cubic ZnSc₂Se₄ [Fd3̄m, #227], Se_Zn, growth conditions giving the lowest defect formation energy / ML-r²SCAN with HSE06 band edges (remark: further charges may be stable) / formation energy with Fermi level in mid gap: 1.48 eV
rhombohedral Li₂Cd₂S₃ [R3̄m, #166], Se_S, growth conditions giving the lowest defect formation energy / ML-r²SCAN+rVV10 with HSE06 band edges (remark: further charges may be stable) / formation energy with Fermi level in mid gap: 0.18 eV
monoclinic CsV₄S₈ [C2, #5], Er_V, growth conditions giving the lowest defect formation energy / ML-r²SCAN+rVV10 with HSE06 band edges (remark: further charges may be stable) / formation energy with Fermi level in mid gap: 1.79 eV
orthorhombic AgAlP₂S₆ [Fdd2, #43], C_S, growth conditions giving the lowest defect formation energy / ML-r²SCAN with HSE06 band edges (remark: further charges may be stable) / formation energy with Fermi level in mid gap: 3.18 eV